triclinic H3MnNb4Zn12 (space group #1), neutral vacant zinc site, at the Zn-rich extreme by ML-r2SCAN -> formation enthalpy 0.99 eV
monoclinic Sc4GeSe2S (space group #10) by ML-HSE06 -> estimated band gap Eg 0.00 eV
rhombohedral Cu3BiTe3 (space group #148) by ML-r2SCAN -> ε(0) 52.0
rhombohedral Zr7Cu4S16 (space group #160) by ML-r2SCAN -> mh* 1.06 m_0
tetragonal CsH4F5 (space group #88) by ML-r2SCAN -> CBM effective mass 0.56 m_0
tetragonal BiPt5Te (space group #123) by ML-r2SCAN -> free-carrier plasma frequency 4.16 eV
CaPdP (space group P63/mmc), neutral P vacancy, P-rich by ML-r2SCAN -> formation enthalpy 2.39 eV
Cu3Au-type HfIr3(110)/hexagonal WC(10-10) junction by ML-r2SCAN+rVV10 (remark: this method failed a lab check) -> work of separation 5.31 J/m2
rhombohedral HfPt2O6 (space group #148) by ML-G0W0 with spin-orbit coupling -> estimated band gap Eg 3.46 eV
Dy4O5Se (space group P-3m1) by an ML model of an optimally tuned hybrid (remark: 4f levels left out) -> estimated band gap Eg 3.97 eV
monoclinic Os2AuRbO8 (space group #12) by ML-r2SCAN -> estimated band gap Eg 0.99 eV
trigonal PtPdSr2O6 (space group #164) by ML-r2SCAN -> CBM effective mass 2.53 m_0
Al2Cu2Te2SO (space group P-1) by ML-r2SCAN -> high-frequency dielectric constant ε∞ 7.20
ZnSe0.8125Te0.1875/MgSe heterojunction on a (001) Zn0.375Cd0.625Se substrate by ML-HSE06 + SOC (remark: this method failed a lab check) -> CBO (MgSe relative to ZnTe0.1875Se0.8125) 0.46 eV
Zr(0001)/monolayer phosphorene contact by ML-r2SCAN+rVV10 -> unrelaxed separation energy per unit area 5.20 J/m2
Fd-3m Lu2Ti2O7(110) on R-3m LiRhO2(10-14) by ML-r2SCAN+rVV10 with HSE06 band edges -> VBO (Lu2Ti2O7 relative to LiRhO2) -1.85 eV
Ag4MgMo2Te8O24 (space group P1) by ML-r2SCAN+U -> E_form -1.27 eV per atom
orthorhombic MnBPSe (space group #26) by ML-r2SCAN+U and HSE06 -> high-frequency dielectric constant ε∞ 8.6
orthorhombic Ba2ZnAs2(110)/rhombohedral LaAlO3(10-14) heterointerface by ML-r2SCAN+rVV10 with HSE06 band edges -> VBO (Ba2ZnAs2 relative to LaAlO3) 4.14 eV
cubic MgS(100)/hexagonal MoSe2(0001) heterointerface, coincidence cell 2 by ML-r2SCAN+rVV10 with HSE06 band edges -> VBO (MgS relative to MoSe2) -0.62 eV
monoclinic Li3InP2O8 (space group #12) by ML-r2SCAN -> ε(0) 8.5
film of Au(001) on X1 oxyorthosilicate-type La2SiO5(−101) by ML-r2SCAN+rVV10 with HSE06 band edges -> ΦBn 3.55 eV
monoclinic FeCr2Si2 (space group #12), Fe and Si on each other's sites, charge: 0 by ML-r2SCAN -> swap energy ΔE_swap for two nearby atoms 1.58 eV
orthorhombic Ag3Sn(100)/cubic LaN(100) junction by ML-r2SCAN+rVV10 (remark: this method failed a lab check) -> work of separation 1.06 J/m2